Machine-learning estimates, not calculations

ML-HSE06 run on Cu2O [Pn-3m], extra Ni atom between lattice sites with As occupying one Cu site as its nearest neighbour finished: binding energy of the pair in charge state +2 = 0.03 eV
ML-estimated HSE06 run on 3C-SiC, single S atom replacing C and a single P atom replacing Si side by side finished: fixed-charge binding energy for P_Si(+1) + S_C(+2) + e⁻ → P_Si–S_C(+2) = -0.81 eV
ML-estimated DFT-HSE06 run on Si2N2O [Cmc21], Ti on Si's site next to interstitial vanadium (V, which isn't a vacancy) finished: binding energy Eb (energy cost of separating the pair) for Ti_Si (q = 0) + vanadium_i (q = +3) → (Ti_Si-vanadium_i) (q = +3) = 0.38 eV
ML-estimated HSE06 run on alpha-quartz SiO2, complex of a Br atom occupying an O site and a P_Si substitution finished: association energy for Br_O(+1) + P_Si(+1) → Br_O–P_Si(+2) = -1.15 eV
ML-estimated HSE06 run on 2H-WSe2 [P63/mmc], first-neighbour pair formed by a single As atom replacing Se and As substituting for W finished: binding energy, neutral complex from neutral partners = 0.67 eV
ML-HSE06 run on monoclinic HfO2 [P21/c], nearest-neighbor pair of a chromium interstitial and potassium substituting for hafnium (remark: shallow levels aren't counted) finished: -3/-4 charge-state transition energy above the VBM = 5.59 eV
estimated HSE06 run on wurtzite GaN [P63mc], F on the N site beside C replacing a N atom finished: binding energy for E_F pinned at the conduction band's bottom = 0.42 eV
ML-estimated HSE06 run on 2H-MoS2, Se_S-Cr_i pair finished: energy lowering upon pairing, Se_S(0) + Cr_i(0) → Se_S–Cr_i(0) = 0.01 eV
ML-predicted HSE06 run on germanium, nearest-neighbor pair of a Na_i interstitial and Bi substituting for Ge finished: binding energy of the 0 complex = 0.08 eV
ML-predicted HSE06 run on C-type Y2O3, As occupying one Y site and substitutional Mg on the Y site side by side (remark: shallow levels aren't counted) finished: +2/+1 charge-state transition energy above the VBM = 0.72 eV
ML-HSE06 run on β-Si3N4 [P63/m], Li interstitial beside Ba in place of one Si atom finished: complex binding energy for total charge -1 = 1.99 eV
ML-estimated HSE06 run on rutile SnO2 [P42/mnm], Be_Sn-Hf_Sn pair (remark: shallow levels aren't counted) finished: energy of the 0/-1 transition above the valence band top = 1.13 eV
ML-predicted HSE06 run on sapphire (Al2O3), Sn atom occupying an Al site paired with an extra, interstitial H atom (remark: shallow levels aren't counted) finished: transition level above valence band (-1/-2) = 6.6 eV
ML-estimated HSE06 run on diamond cubic Si [Fd-3m], complex of sulfur in place of one silicon atom and a lithium interstitial (remark: shallow levels aren't counted) finished: CBM-referenced depth of ε(+2/+1) = 1.08 eV
ML-HSE06 run on rock-salt MgO, C on O's site next to interstitial H (remark: shallow levels aren't counted) finished: thermodynamic charge transition level (+3/+1) from the valence band = 1.7 eV
ML-HSE06 run on anatase (TiO2), interstitial H next to interstitial Na finished: binding energy (positive if they attract) (H_i(+1) + Na_i(+1) → H_i–Na_i(+2)) = -0.03 eV
ML-HSE06 run on bixbyite In2O3, Ga on the In site beside Cd replacing an In atom finished: binding energy (positive if they attract) (Cd_In(-1) + Ga_In(0) → Cd_In–Ga_In(-1)) = 0.05 eV
ML-estimated HSE06 run on monoclinic ZrO2, Zr vacancy beside a Sn_Zr substitution finished: pair binding energy at total charge -6 = -0.85 eV
estimated HSE06 run on hafnon, HfSiO4, Ge_Hf-O_i complex (remark: shallow levels aren't counted) finished: +2/+1 level, VBM-referenced = 0.72 eV
ML-estimated r2SCAN run on BeO [P63mc], diffusing Ru interstitials carrying total charge +4, wurtzite finished: long-range migration barrier = 2.91 eV
estimated HSE06 run on wurtzite AlN [P63mc], Zr_Al substitution beside a gallium atom occupying a nitrogen site (remark: shallow levels aren't counted) finished: +5/+4 ionization level above the VBM = 0.31 eV
surrogate HSE06 run on h-BN [P63/mmc], one N atom in place of a host B atom next to Ta substituting for B (remark: shallow levels aren't counted) finished: transition level above valence band (-1/-2) = 5.04 eV
surrogate HSE06 run on zinc-blende ZnSe, S substituting for Se and Nb occupying one Zn site side by side (remark: shallow levels aren't counted) finished: 0/-1 charge-state transition energy above the VBM = 2.32 eV
surrogate HSE06 run on zinc-blende BAs, nearest-neighbor pair of a B vacancy and substitutional Cl on the As sublattice (remark: shallow levels aren't counted) finished: energy of the -1/-2 transition above the valence band top = 1.83 eV